formula & space group & theory & bandgap calculated with spin–orbit coupling (SOC) [eV] \\
\hline
Ca3Cd18Ga4Ag4Pt2 & I4/mmm, #139 & ML-r²SCAN & 0.0 \\